Estimates for ideal, clean interfaces

We ran ML-r2SCAN+rVV10 on a V6Si5(010)/K2S3(010) junction (remark: this method failed a lab check: work of separation) and found that its interfacial work of separation is 2.39 J/m^2. We ran ML-r2SCAN+rVV10 on a ScF3(110)/ThNiSn(110) junction and found that its interfacial work of separation is 1.05 J/m^2. We ran ML-r2SCAN+rVV10 on a MgAg(110)/BAs(110) junction (remark: this method failed a lab check: work of separation) and found that its interfacial work of separation is 1.59 J/m^2. We ran ML-r2SCAN+rVV10 on a Zr5Ge3(10-10)/cubic La(100) junction and found that its interfacial work of separation is 2.42 J/m^2. We ran ML-r2SCAN+rVV10 on Mo-terminated A15-structured Mo3Si(110) with a Bi(0001) overlayer (remark: this method has passed no lab check, and failed one on pairs that react) and found that its interfacial work of separation is 2.64 J/m^2. When a Pd2Si(0001)/Y4C5(010) junction is calculated with ML-r2SCAN+rVV10, the interfacial work of separation is 3 J/m^2. We ran ML-r2SCAN+rVV10 on P4/mmm MnPt(001) on Fm-3m NbC(100) and found that its interfacial work of separation is 2.98 J/m^2. When a TaRu(111)/LuIr2(100) junction is calculated with ML-r2SCAN+rVV10, the interfacial work of separation is 5.2 J/m^2.